ML estimates

ML-r2SCAN+rVV10 with HSE06 band edges gives the Fm-3m NaF(100)/Fm-3m RbBr(100) heterointerface a valence offset (film less substrate) of -1.99 eV. ML-r2SCAN+rVV10 with HSE06 band edges gives the Fm-3m K2SiF6(110)/P2/c GdTaO4(001) heterointerface (remark: 4f levels left out) a valence offset (film less substrate) of -2.83 eV.